# Approximate values from a learned model for real and hypothetical materials

Task: estimate the ML-r2SCAN meta-GGA result for cubic CoRuGa2 (Fm-3m).
Answer: formation enthalpy -0.3 eV per atom